# Values estimated by a neural network for materials that may not exist (not simulated directly)

ML-DFT (r2SCAN) run on AsCo₃Ni₈SbV₃ [F-43m] finished: interband ε2 (1.5 eV) = 34
ML-DFT (r2SCAN) run on Y₃Ti₃Ru₉Si₂ (yttrium titanium ruthenium silicide) [P-62m] finished: interband ε2 (1.5 eV) = 28
ML-DFT (r2SCAN) run on Cu3PdB2 [Pm] finished: interband ε2 (1.5 eV) = 19
ML-DFT (r2SCAN) run on Hf₂₀V₃Fe₃Ge₆ (hafnium vanadium iron germanide) [Cmcm] finished: interband ε2 (1.5 eV) = 28
ML-DFT (r2SCAN) run on intermetallic Y₃Cu₂In₄ [C2/m] finished: interband ε2 (1.5 eV) = 22
ML-DFT (r2SCAN) run on intermetallic ScIn₃Pb₃ [Cm] finished: interband ε2 (1.5 eV) = 41
ML-DFT (r2SCAN) run on Ag13Sb2 [P-1] finished: interband ε2 (1.5 eV) = 27
ML-DFT (r2SCAN) run on intermetallic Zr₁₃Cu₂Ag₁₇Pt₂ [R-3m] finished: interband ε2 (1.5 eV) = 26